# A fitted model's guesses for materials that may not exist

Within ML-r²SCAN, La4Co3B5 in C2/m, monoclinic is found to have a Poisson ratio of 0.309. Cs3Sn4F12 in R3m, rhombohedral was studied in ML-r²SCAN, where its E_coh equals 3.97 eV per atom.